These calculated values have been blurred a little, so none is exact.

For N on O's site next to Ti on Ga's site in beta-Ga2O3 (C2/m) (remark: N_O–Ti_Ga(+4) may not be converged), the E(+4/+2) - E_VBM expected from approximate PBE0 is 1.0 eV.
The E(0/-1) - E_VBM obtained with approximate HSE for the Mg–Zn complex (MgAl–ZnAl) in alpha-alumina is about 0.7 eV.
The short answer is that the approximate HSE E(+3/+1) - E_VBM for the In–Ga complex (In_Ga–Ga_i) in hexagonal gallium nitride is about 1.8 eV.
This section concerns the Al–Be complex (AlSi–BeSi) in 4H-silicon carbide, whose E(0/-1) - E_VBM in approximate HSE is 0.10 eV.
In this work, the E(0/-1) - E_VBM for the Cl–H complex (Cl_C–H_i) in 4H-silicon carbide at the approximate HSE level is about 2.82 eV.
With approximate r²SCAN, the E(+1/0) - E_VBM for the Mg–Mo complex (MgIn–MoIn) in cubic indium oxide (remark: at or just beyond a band edge in HSE06) is about 1.5 eV.
Next is a vacancy (VGe) in diamond-cubic germanium, where approximate HSE puts the E(-3/-4) - E_VBM at about 0.7 eV.
With approximate HSE, the E(-1/-2) - E_VBM for the Au–Na complex (Au_Si–Na_i) in diamond cubic silicon is 1.10 eV.
